crystal	functional	remark	electron barrier [eV]
Fm-3m Ir(100) on R-3m Sb2Te2Se(0001)	ML-r2SCAN+rVV10 with HSE06 band edges	this method failed a lab check	-0.14
Pnma Ni2Si(001) on I4mm Pb2ZrTiO6(110) [perovskite (100)]	ML-r2SCAN+rVV10 with HSE06 band edges	this method failed a lab check	0.83
Cmcm NiB(010) on Pnma NdGaO3(001)	ML-r2SCAN+rVV10 with HSE06 band edges	this method failed a lab check; 4f levels left out	2.43
Fm-3m LaMg3(111) on Pnma BaI2(001)	ML-r2SCAN+rVV10 with HSE06 band edges	this method failed a lab check	0.64
P63/mmc Mg(10-10) on I41/a CaWO4(101)	ML-r2SCAN+rVV10 with HSE06 band edges	this method failed a lab check	0.61
TiAl(110) [P4/mmm]/Sc₂Si₂O₇(110) [C2/m] contact	ML-r2SCAN+rVV10 with HSE06 band edges	this method failed a lab check	1.35
HfH₂(101) [I4/mmm]/HfSiO₄(100) [I4₁/amd] contact	ML-r2SCAN+rVV10 with HSE06 band edges	this method failed a lab check	2.07
Sc₃InN(110) [Pm3̄m]/Ca₃BiN(110) [Pm3̄m] contact	ML-r2SCAN+rVV10 with HSE06 band edges	this method failed a lab check	0.31
Pd₅B₂(100) [C2/c]/Y₂Si₂O₇(110) [C2/m] contact	ML-r2SCAN+rVV10 with HSE06 band edges	this method failed a lab check	2.61
WN(101̄2) [P6̄m2]/HfO₂(101) [P4₂/nmc] contact	ML-r2SCAN+rVV10 with HSE06 band edges	this method failed a lab check	2.17
Fd-3m LaMg2(111) on Pm-3m KHgF3(100)	ML-r2SCAN+rVV10 with HSE06 band edges	this method failed a lab check	-0.30
P63/mmc La(0001) on F-43m AlAs(110)	ML-r2SCAN+rVV10 with HSE06 band edges	this method failed a lab check	0.68